According to ML-DFT (r2SCAN), Pt2HfGa (Fm-3m, no. 225) has a modulus of rigidity of 16.7 GPa.
According to ML-DFT (r2SCAN), CuAuGa2Se4 (I-4, no. 82) has an ε∞ of 11.0.
At the ML-hybrid DFT (HSE06) level, a substitutional N impurity at the O site in orthorhombic aluminum molybdate (remark: further charges may be stable) shows an E(0/−1) - E_VBM of 2.45 eV.
According to ML-DFT (r2SCAN), Ca16SnGe15O48(01-1) surface (P-1, no. 2) has a surface energy γ of 1.35 J/m².
According to ML-DFT (r2SCAN), YAu2Sn (P6_3/mmc, no. 194) has an estimated band gap of 0.00 eV.
According to ML-DFT (r2SCAN), the (10-11) face of NiSe (nickel selenide) (P6_3/mmc, no. 194) has an energy of sulfur adsorption with the regularized-restored SCAN (r²SCAN) functional of 0.37 eV.
At the ML-r2SCAN+rVV10 with HSE06 band edges level, the monoclinic TiS3(001)/marcasite-type CoAs2(101) interface shows a valence band offset of TiS3 with respect to CoAs2 of -0.21 eV.
According to ML-DFT (r2SCAN), amorphous Si57Ca24B19 oxynitride with 8% N (remark: a learned potential made the glass) has a DC dielectric constant of 6.40.